Surrogate-model predictions

When mobile interstitial La in charge state +3 in bixbyite Sc2O3 is calculated with ML-predicted r2SCAN, the migration enthalpy is 2.27 eV. When the Be_Ge-C_Ge pair in diamond-cubic Ge in Fd-3m is calculated with surrogate HSE06, the binding energy for E_F pinned at the conduction band's bottom is 0.05 eV.